These calculated values have been blurred a little, so none is exact

approximate HSE06 predicts that Si on Hf's site next to interstitial F in monoclinic HfO2 [P21/c] (remark: some electrons of Si_Hf–F_i(-3) may be the host's own; Si_Hf–F_i can rearrange into a lower defect) has a transition level ε(-/3-) measured from the VBM of 4.9 eV.